- CaLa2O4 (R-3m): ML-HSE06 estimated smallest valence-to-conduction band separation at the same k-point 5.02 eV
- F$_{2}$Mg (P6$_{2}$22): ML-r2SCAN estimated smallest valence-to-conduction band separation at the same k-point 7.80 eV
- Ce1 F6 Pb1 (Amm2): ML-r²SCAN+U+rVV10 estimated smallest valence-to-conduction band separation at the same k-point 2.01 eV
- V2Bi3Ir4O16 (Cc): ML-HSE06 estimated smallest valence-to-conduction band separation at the same k-point 0.91 eV